| Crystal | Symmetry | Functional | Electron effective mass [electron masses] |
|---|---|---|---|
| Na2HfF6 | P63mc | ML-r2SCAN | 2.4 |
| Sb₂Ga₄Te₉ | P2₁/m | ML-r²SCAN, over all directions | 0.4 |
| K₂HNpO₄ | P2/m | ML-r2SCAN | 16 |
| AlSb | F-43m | ML-r²SCAN+rVV10 | 0.3 |
| BaInN | P3m1 | ML-r²SCAN+rVV10 | 0.5 |
| Cs4ScBr3Cl4 | P-1 | ML-r²SCAN+rVV10 | 16 |
| KNbH₂Cl₈ | P-1 | ML-r²SCAN+rVV10 | 5 |
| Zn2SnGe4O12 | R-3 | ML-r2SCAN | 0.28 |